# Values estimated by a neural network for materials that may not exist

At the ML-r2SCAN level, the Hf$_3$ZrWO$_{11}$ (0 1 0) surface (#9) shows a γ$_{surf}$ of 1.28 J/m².
At the ML-r2SCAN+rVV10 level, ordered K$_{0.5}$Rb$_{0.5}$CaAs (#7) shows a conduction-band effective mass of 0.276 mₑ.
At the ML-r2SCAN level, PtAu$_2$Zn$_3$ (#65) shows a plasma energy of 7.87 eV.
According to ML-HSE06+SOC, the Zn$_{0.375}$Cd$_{0.625}$S$_{0.6875}$Te$_{0.3125}$–InAs$_{0.25}$P$_{0.75}$ heterointerface on a (110) InP substrate (remark: this method failed a lab check) has a conduction-band edge of the second layer above that of the first layer of -0.08 eV.
According to ML-DD-r2SCANH with spin-orbit coupling, LaPb$_2$CoSe$_2$ (#164) has a predicted band gap of 0.49 eV.
At the ML-r2SCAN level, amorphous 87.6SiO<sub>2</sub>–9.3MgO–3.1La<sub>2</sub>O<sub>3</sub> (mol%) (remark: a learned potential made the glass) shows a predicted E$_{gap}$ (incl. tail states) of 4.48 eV.
According to ML-HSE06, amorphous Al60Y25Si8Sc7 oxide (remark: a learned potential made the glass) has a predicted E$_{gap}$ (incl. tail states) of 5.37 eV.
At the ML-r2SCAN level, Pd on V's site in PaVO4 (Cmmm) (remark: further charges may be stable) shows an acceptor ionization energy (-/0) of 1.32 eV.
According to ML-r2SCAN, the MgAl$_2$O$_4$ (0001) surface (#166) has a γ$_{surf}$ of 0.15 J/m².
At the ML-r2SCAN+rVV10 level, Sr3IBr3Cl2 (P1) shows a conduction-band effective mass of 0.44 mₑ.
At the ML-r2SCAN level, Hf$_{0.41}$C$_{0.23}$N$_{0.18}$B$_{0.18}$ glass (density 2.176 g/cm³) (remark: a learned potential made the glass) shows a total dielectric constant (electronic + ionic) of 16.4.
At the ML-r2SCAN level, the Rh$_{16}$Pt$_7$Ge (0 2 1) surface (#8) shows a workfunction of 5.02 eV.